{"formula": "LaCu6SnPPd2Rh2", "sg": "I4/mmm, tetragonal", "xc": "ML-DFT (r2SCAN)", "elastic constant (C13) [GPa]": 122}